Estimated by a model fitted to DFT

At the ML-estimated r2SCAN+rVV10 level, a CuZn(110) coating on Al2O3(0001) (corundum type) (remark: this method failed a lab check: a work of adhesion's change between two substrates) shows an interfacial work of separation of 1.16 J/m^2.
According to ML-estimated r2SCAN+rVV10, P4/mmm NbRu(101) on C2/c ZnSiO3(110) (remark: this method failed a lab check: work of separation) has an interfacial work of separation of 2.25 J/m^2.
At the ML-estimated r2SCAN+rVV10 level, a ScPt3(111)/ScSb(100) junction shows an interfacial work of separation of 2.44 J/m^2.
According to ML-estimated r2SCAN+rVV10, a Ca(111) coating on orthorhombic perovskite-type LaScO3(100) (remark: this method failed a lab check: a work of adhesion's change between two substrates) has an interfacial work of separation of 1.27 J/m^2.
At the ML-estimated r2SCAN+rVV10 level, a CaMoO4(001)/CaNb2O6(010) junction shows an interfacial work of separation of 1.51 J/m^2.
At the ML-estimated r2SCAN+rVV10 level, a TaSi2(0001)/LaPb3(111) junction shows an interfacial work of separation of 1.9 J/m^2.
According to ML-estimated r2SCAN+rVV10, an YPt3(111)/AgCoO2(0001) junction (remark: this method failed a lab check: work of separation) has an interfacial work of separation of 2.83 J/m^2.
According to ML-estimated r2SCAN+rVV10, a ScPd3(100)/GaP(100) junction (remark: this method failed a lab check: work of separation) has an interfacial work of separation of 3.05 J/m^2.
According to ML-estimated r2SCAN+rVV10, an Os(0001) coating on TiAl-terminated antiperovskite-type Ti3AlC(111) (remark: this method has passed no lab check, and failed one on pairs that react) has an interfacial work of separation of 5.76 J/m^2.
At the ML-estimated r2SCAN+rVV10 level, a K(100)/Cr(100) junction shows an interfacial work of separation of 0.62 J/m^2.
According to ML-estimated r2SCAN+rVV10, a MnAl(001)/SrTl(110) junction has an interfacial work of separation of 1.82 J/m^2.
At the ML-estimated r2SCAN+rVV10 level, a Li(110) coating on rhombohedral perovskite-type LaAlO3(10−10) (remark: this method failed a lab check: a work of adhesion's change between two substrates) shows an interfacial work of separation of 1.22 J/m^2.